Rough figures, taken from calculations and perturbed at random

Calculations on the Au_{Si}–Bi_{Si} pair in c-Si with approximate HSE06 hybrid DFT yield an E(0/1−) - E_VBM of -0.04 eV.

Calculations on C on O's site in HfO2 in Pca21 with approximate HSE06 hybrid DFT yield an E(1−/2−) - E_VBM of 3.27 eV.